# Learned estimates of DFT results for real and hypothetical materials

amorphous silicon tantalum oxynitride (Si0.65Ta0.35O1.748N0.285) was studied in an ML model of a learned potential, where its density equals 4.1 g/cm³.
amorphous As31S12Se57 was studied in an ML model of a learned potential, where its density equals 4.0 g/cm³.
Within an ML model of a learned potential, a-Se0.43Ge0.29Si0.16S0.12 is found to have a density of 3.7 g/cm³.
Within an ML model of a learned potential, a-Sc0.37Ga0.33Si0.19Ti0.11O1.65 is found to have a density of 3.7 g/cm³.
Within an ML model of a learned potential, a-Si0.5La0.39Y0.11O1.75 is found to have a density of 4.4 g/cm³.
a-La0.41Si0.33Al0.26O1.67 was studied in an ML model of a learned potential, where its density equals 4.3 g/cm³.
amorphous La49Si38Mg13 oxide was studied in an ML model of a learned potential, where its density equals 4.7 g/cm³.
amorphous Sb28Ge31S35Te6 was studied in an ML model of a learned potential, where its density equals 4.5 g/cm³.
Within an ML model of a learned potential, amorphous Si82Y12Ta6 oxynitride with 5% N is found to have a density of 2.9 g/cm³.
Within an ML model of a learned potential, amorphous Y53Sb41Ti6 oxide is found to have a density of 4.9 g/cm³.
Within an ML model of a learned potential, a-Al0.83Ta0.17O1.67 is found to have a density of 4.1 g/cm³.
amorphous Y61Si39 oxynitride with 39% N was studied in an ML model of a learned potential, where its density equals 4.4 g/cm³.